Properties predicted by machine learning (not first-principles results).

lithium orthomolybdate in No. 15, at T = 300 K by ML-r2SCAN meta-GGA -> wavenumber below which vibrational modes carry 90% of the heat current 236 1/cm